Estimates, from a fitted model

entry: cubic In12Ir4Nd intermetallic [Im-3, No. 204] | ML-estimated Debye temperature θ_D | 204 K

entry: barium tin tungsten oxide (BaSnWO6) | ML-estimated melting point | 1755 K

entry: SnTbClO3 | ML-estimated static dielectric constant | 12.5

entry: Ti2AlC0.67N0.33 | ML-estimated elastic modulus E | 280 GPa